Estimates for ideal, clean interfaces

| formula | method | remark | work of separation [J/m²] |
|---|---|---|---|
| KH (100) (Fm-3m) deposited on CaHCl (001) (P4/nmm) | surrogate r2SCAN+rVV10 | - | 0.24 |
| P63/mmc Hf(0001) on I-42d AgAlTe2(103) | surrogate r2SCAN+rVV10 | this method failed a lab check: work of separation | 2.26 |
| F-43m GaAs(111)B on Fm-3m CdF2(111) | surrogate r2SCAN+rVV10 | - | 0.72 |
| ScS (100) (Fm-3m) deposited on Sb2TeSe2 (0001) (R3m) | surrogate r2SCAN+rVV10 | this method failed a lab check: work of separation | 0.57 |
| P4/mmm FePt(100) on Pnma K2SO4(001) | surrogate r2SCAN+rVV10 | this method failed a lab check: work of separation | 0.49 |
| P-3m1 Zr5Te6(10-10) on P-3m1 Ge2As2Te5(0001) | surrogate r2SCAN+rVV10 | this method failed a lab check: work of separation | 0.37 |
| Pm-3m ZrRu(100) on C2/c VS4(010) | surrogate r2SCAN+rVV10 | this method failed a lab check: work of separation | 4.38 |
| Hf5Te4 (110) (I4/m) deposited on NaTlO2 (10-14) (R-3m) | surrogate r2SCAN+rVV10 | this method failed a lab check: work of separation | 1.78 |
| AgMg (110) coating on K-terminated cubic perovskite-type KMgF3 (001) | surrogate r2SCAN+rVV10 | this method failed a lab check: a work of adhesion's change between two substrates | 0.32 |
| HoTl (100) (Pm-3m) deposited on ZnS (110) (F-43m) | surrogate r2SCAN+rVV10 | this method failed a lab check: work of separation | 1.88 |
| Pm-3m LaB6(111) on Pm-3m CuAu3(111) | surrogate r2SCAN+rVV10 | - | 2.03 |
| Pa-3 PdAs2(100) on R-3c Ga2O3(0001) | surrogate r2SCAN+rVV10 | this method failed a lab check: work of separation | 0.73 |
| Y2BiO2 (001) (I4/mmm) deposited on Ca2ZnN2 (001) (I4/mmm) | surrogate r2SCAN+rVV10 | this method failed a lab check: work of separation | 1.2 |
| SrPd2 (111) (Fd-3m) deposited on Ho (0001) (P63/mmc) | surrogate r2SCAN+rVV10 | - | 2.6 |
| Pm-3n V3Sn(100) on Pnma Pt2Ge3(201) | surrogate r2SCAN+rVV10 | - | 3.19 |
| Mo2N (100) (I41/amd) deposited on Bi2O2Se (101) (I4/mmm) | surrogate r2SCAN+rVV10 | this method failed a lab check: work of separation | 1.67 |